A machine-learned model estimated all of the following values to approximate the stated functional; they are not calculations or measurements. Some random noise has been added.

As for a complex of a tin-on-germanium substitution and the nickel interstitial in zinc blende SiGe (an ordered alloy), the binding energy Eb for neutral pair from neutral constituents (> 0 is attractive) with ML-estimated hybrid DFT (HSE06) comes out at about 0.2 eV.
This section concerns the Au_Si–Sc_Si center in silicon, whose Eb for neutral pair from neutral constituents (energy cost of separating the pair) in ML-estimated hybrid DFT (HSE06) is 1.7 eV.
The binding energy (positive if they attract) (between neutral defects) for interstitial Li adjacent to Mn incorporated on the Si sublattice in zinc-blende Si0.5Ge0.5 (an ordered alloy), according to ML-estimated hybrid DFT (HSE06), is about 1.2 eV.
ML-estimated hybrid DFT (HSE06) | a Cd–Li defect pair (Cd$_{\mathrm{Ge}}$–Li$_{\mathrm{i}}$) in zinc-blende Si$_{0.5}$Ge$_{0.5}$ (an ordered alloy) | E$_{bind}$ for neutral pair from neutral constituents (positive means attraction) | 1.44 eV
The entry for Pd on Si's site next to interstitial Pt in diamond cubic Si (Fd-3m) records the ML-estimated hybrid DFT (HSE06) binding energy (neutral defects, positive if bound) as 1.6 eV.
The entry for interstitial Ru trapped by a monovacancy with two Zn substituted in its first shell in diamond-cubic Ge (Fd-3m) records the ML-estimated hybrid DFT (HSE06) interstitial trapping energy (energy before capture minus energy after, neutral charge states throughout) as about 2.3 eV.
